Estimated by a model fitted to DFT

Formula & Theory & Remark & Work of separation [J/m²] \\
\hline
PbFCl-type LaSF(001) deposited on orthorhombic InI(111) & surrogate r2SCAN+rVV10 & - & 0.45 \\
cubic CoSi(110) deposited on monoclinic Ni$_{5}$Ge$_{3}$(100) & surrogate r2SCAN+rVV10 & - & 3.56 \\
monoclinic Pt$_{3}$Si(11$\bar{1}$) deposited on AlB2-type ThNi$_{2}$(10$\bar{1}$0) & surrogate r2SCAN+rVV10 & - & 3.97 \\
cubic Ti$_{2}$C(100) deposited on hexagonal VB$_{2}$(10$\bar{1}$2) & surrogate r2SCAN+rVV10 & - & 5.09 \\
R-3c Zr3O(10-11) on C2/m CoGe(100) & surrogate r2SCAN+rVV10 & - & 3.69 \\
cubic Ar(100) deposited on rhombohedral Al$_{2}$O$_{3}$(11$\bar{2}$3) & surrogate r2SCAN+rVV10 & - & 0.19 \\
orthorhombic Ni$_{2}$Si(100) deposited on inverse perovskite Ti$_{3}$InN(111) & surrogate r2SCAN+rVV10 & - & 4 \\
Fm-3m Ir(100) on I41md TaAs(101) & surrogate r2SCAN+rVV10 & - & 4.97 \\
cubic GaN(110) deposited on trirutile MgSb$_{2}$O$_{6}$(100) & surrogate r2SCAN+rVV10 & - & 3.47 \\
Pm-3m HfIr3(111) on R-3m SnSb2Te4(0001) & surrogate r2SCAN+rVV10 & this method failed a lab check: work of separation & 1.87 \\
tetragonal TiGa$_{3}$(112) deposited on monoclinic Y$_{2}$Si$_{2}$O$_{7}$(110) & surrogate r2SCAN+rVV10 & this method failed a lab check: work of separation & 0.92 \\
rhombohedral CuGaO$_{2}$(01$\bar{1}$2) deposited on cubic CaS(100) & surrogate r2SCAN+rVV10 & - & 0.68 \\